Crystal  Space group  Theory  Remark  Result
AsBi8O32Sb7  P-1  ML-r²SCAN  -  electronic permittivity by r2SCAN 4.97
GaAs0.25P0.75/AlP0.8125Sb0.1875 heterojunction, (001) orientation, at the in-plane lattice constant of GaAs0.6875P0.3125  -  ML-HSE06 with spin–orbit coupling  this method failed a lab check  hole barrier from the first layer into the second 0.18 eV